Estimates for ideal, clean interfaces

{"formula": "CoGa (111) [Pm3̄m] deposited on Nb₂Se₃ (101̄) [P2₁/m]", "xc": "ML-predicted r2SCAN+rVV10", "work of separation W_sep [J m-2]": 1.74}
{"formula": "Pm-3m NiAl(110) on I-42d CaGeN2(110)", "xc": "ML-predicted r2SCAN+rVV10", "remark": "this method failed a lab check: work of separation", "work of separation W_sep [J m-2]": 1.47}